Properties predicted by machine learning for materials that may not exist (not calculations).

We ran ML-RPBE on BaPr3Cu4(0001) surface [R-3m, rhombohedral] and found that its ΔE_O (RPBE) is -2.01 eV.
When amorphous Mg92Al8 oxide is calculated with ML-r2SCAN+rVV10 (remark: a learned potential made the glass), the formation energy E_f is -2.85 eV atom⁻¹.